Q: What does ML-DFT-r2SCAN give for La3IrGa2 in P4/mmm, #123?
A: The single-crystal elastic constant C13 is 54 GPa.

Task: estimate the ML-DFT-r2SCAN result for Si6InN in R-3, #148.
Answer: universal elastic anisotropy (AU) 0.7

Q: What does ML-HSE06 + SOC give for Al0.9375Ga0.0625P/In0.125Ga0.875As0.625P0.375 on AlAs0.875Sb0.125(110)?
A: The estimated band gap Eg of the second layer is 1.2 eV.

Task: estimate the ML-r2SCAN+rVV10 and r2SCAN result for Ba3MgAl8Te16 in I-4.
Answer: hole polaron binding energy 36 meV